Estimated by a model fitted to DFT

| crystal | case | functional | result |
|---|---|---|---|
| 3C-SiC | nearest-neighbour pair of B on the Si sublattice and Sc occupying one Si site | ML-estimated HSE06 | binding energy (positive if they attract) (Fermi level at mid-gap) -0.03 eV |
| HfO2 | Au_i in charge state +1, monoclinic | ML-HSE06 | rate-limiting migration barrier 2.39 eV |